Throughout this document, values are a machine-learned model's estimates of what the named functional would produce, not calculations or measurements. Some random noise has been added.

ML-HSE06 predicts the pairing energy (isolated neutral defects minus neutral pair, positive if bound) for one Pd atom in an interstitial position immediately neighbouring H at a site normally held by P in zinc-blende InP to be 2.2 eV.
With ML-r2SCAN, the relaxed separation energy per unit area for the Ir(111)/Pt-ended PtCoO2(0001) (delafossite structure) junction incorporating 1.0e15 atoms/cm² of Al (remark: not checked against measurements) is 4.7 J/m2.
We consider Ti occupying one Y site as a nearest neighbour of one Cu atom in place of a host Y atom in Y2O3, for which the ML-HSE06 pair binding strength (energy by which the neutral pair lies below its separate neutral constituents) is 4.1 eV.
When Fe(110) on BaO-ended cubic perovskite-type BaSnO3(001) with Zr at an areal density of 13.8 nm^-2 where the two meet (remark: not checked against measurements) is treated with ML-r2SCAN, the interfacial work of separation is 1.69 J/m².
Density functional theory with ML-r2SCAN puts the best-site segregation energy for As substituting for Si placed at the WGe2-on-Si(001) interface (remark: an idealized interface) at -0.66 eV.
Note on the 1NN complex of a single N adatom with the Zr adatom in monolayer MoSe2: binding energy (separated minus paired, all defects neutral) with ML-HSE06 is 2.4 eV.
According to ML-HSE06, the neutral-pair binding energy for one H atom in place of a host O atom immediately neighbouring an extra Cl atom between lattice sites in Cu2O equals 1.59 eV.
For the Ti interstitial at the interface of SiGe(110) with an overlayer of V3Ge (remark: an idealized interface), the segregation energy (negative when the best interface site is more stable than a site inside the semiconductor) at the ML-r2SCAN level of theory is about -1.75 eV.
The solute segregation energy (energy with the dopant at its preferred interface site less that with it in the semiconductor) that ML-r2SCAN assigns to one Hf atom in an interstitial position at the plane of contact between Yb (fcc) and Ge(110) (remark: an idealized interface) is -2.9 eV.
For a system consisting of CuAu(101) on YB6(111) (calcium hexaboride structure) with an amount of Cl equivalent to 1/4 ML where the two meet (remark: this method has passed no lab check, and failed one on pairs that react), the ML-r2SCAN+rVV10 work of separation is 0.39 J/m².
System: La2O3 (P-3m1) in which the O monovacancy has captured an extra Zr atom between lattice sites; functional: ML-HSE06; pair stabilization energy (energy saved by combining two neutral defects into a neutral complex): 1.28 eV.
Modelling the defect in Ge (Fd-3m) made by adding interstitial Zn to the dopant-decorated vacancy N4V with ML-HSE06, one finds that the neutral-interstitial binding energy is 1.94 eV.
If ML-r2SCAN is used for an interface between ZrGe and Ge(111) containing the Co_i defect (remark: an idealized interface), the resulting dopant segregation energy (best interface site relative to the semiconductor interior, negative if the interface is preferred) is -1.5 eV.
With the ML-HSE06 functional, the neutral-interstitial binding energy for F at an interstitial site added to the dopant-decorated vacancy Te4V in Si works out to 1.10 eV.
If ML-r2SCAN is used for one Al atom in an interstitial position where Os meets Si(110) (remark: an idealized interface), the resulting segregation energy (final minus initial energy as the dopant leaves the semiconductor interior for the best interface site) is about -1.91 eV.
